crystal; symmetry; method; static εr
Sr5Li3Rh4Se3F19; Pca2_1, No. 29; ML-r2SCAN; 9.7
Mg4B6O12Se; I-43m, No. 217; ML-r2SCAN; 7.3
La3Te2Au3S; P4_2mc, No. 105; ML-r2SCAN; 24.1
Rb2SeS4; C2/m, No. 12; ML-r2SCANh; 7.9
inverse perovskite Sr3GeO; Pnma, No. 62; ML-r2SCAN; 27.0
Ba2GeSe4; Pnma; ML-r2SCAN; 16.3
Bi2As2Te6; C2/m, No. 12; ML-r2SCAN and r2SCAN+rVV10; 99
Ca6Mg2Zr4Co3O22; P-1, No. 2; ML-r2SCANh; 23.2
Mg(H2AsO4)2·2H2O; P2_1/c, No. 14; ML-r2SCAN+U+rVV10 and HSE06; 5.52
Na6CuF8; I4/mmm, No. 139; ML-r2SCAN and HSE06; 5.42
ZnSe2O7; P-1, No. 2; ML-r2SCAN; 6.6
Cd8Hg3Te4Se7; Pmm2, No. 25; ML-r2SCAN and r2SCAN+rVV10; 13.5